Machine-learning estimates, not calculations

We ran ML-HSE06 on the C–Mo complex (CAs–MoAl) in B3 aluminum arsenide and found that its complex binding energy (positive = bound) for (C_As–Mo_Al)^{×} formed from C_As′ + Mo_Al^{•} is 0.65 eV. When O on N's site next to P on Al's site in wurtzite AlN (space group P63mc) is calculated with ML-HSE06, the complex binding energy (positive = bound) for (O_N–P_Al)^{•••} formed from O_N^{•} + P_Al^{••} is -1.74 eV. When the F–Ge complex (FC–GeC) in 4H-silicon carbide is calculated with surrogate HSE06, the complex binding energy (positive = bound) for (F_C–Ge_C)^{•} formed from F_C^{•} + Ge_C^{×} is 1.03 eV. When the Ge–H complex (Ge_Zn–H_i) in wurtzite zinc oxide is calculated with surrogate HSE06, the complex binding energy (positive = bound) for EF at midgap is -0.97 eV. We ran ML-estimated HSE06 on the Cd–Hf complex (CdW–HfW) in 2H-tungsten diselenide and found that its complex binding energy (positive = bound) for (Cd_W–Hf_W)′′′ formed from Cd_W′ + Hf_W′′ is -0.41 eV. When the Cu–N complex (Cu_Zn–N_i) in zinc-blende ZnTe is calculated with surrogate HSE06, the complex binding energy (positive = bound) for neutral defects is 0.53 eV. We ran ML-predicted HSE06 on the Fe–Sn complex (FeCu–SnCu) in cuprite cuprous oxide and found that its complex binding energy (positive = bound) for (Fe_Cu–Sn_Cu)^{×} formed from Fe_Cu^{×} + Sn_Cu^{×} is 0.42 eV. We ran estimated HSE06 on the P–Ti complex (PAl–TiAl) in alpha-alumina (space group R-3c) and found that its complex binding energy (positive = bound) for EF at the VBM is -0.6 eV. When the Nb–C complex (Nb_Si–C_i) in sinoite (disilicon dinitride oxide) is calculated with ML-HSE06, the complex binding energy (positive = bound) for neutral defects is 1.27 eV. We ran ML-HSE06 on the O–W complex (OCe–WCe) in ceria (CeO2) (space group Fm-3m) and found that its complex binding energy (positive = bound) for (O_Ce–W_Ce)′ formed from O_Ce′′ + W_Ce^{•} is 1.23 eV. When the H–Na complex (H_i–Na_i) in baddeleyite-type hafnium oxide is calculated with ML-predicted HSE06, the complex binding energy (positive = bound) for Fermi level at the host's own trapped hole's level is -0.09 eV. We ran ML-estimated HSE06 on the As–Re complex (AsB–ReB) in c-boron arsenide and found that its complex binding energy (positive = bound) for (As_B–Re_B)^{×} formed from As_B^{×} + Re_B^{×} is 0.5 eV. When the N–Mn complex (N_O–Mn_i) in β-gallium oxide is calculated with ML-HSE06, the complex binding energy (positive = bound) for EF at midgap is 1.09 eV. We ran ML-predicted HSE06 on F on O's site next to P on O's site in bixbyite In2O3 (space group Ia-3) and found that its complex binding energy (positive = bound) for (F_O–P_O)^{×} formed from F_O^{•} + P_O′ is 0.65 eV. We ran ML-predicted HSE06 on the C–F complex (CGa–FN) in hexagonal gallium nitride and found that its complex binding energy (positive = bound) for neutral defects is 2.12 eV. When the Fe–N complex (FeIn–NP) in zinc-blende indium phosphide is calculated with ML-estimated HSE06, the complex binding energy (positive = bound) for EF at the VBM is 0.07 eV.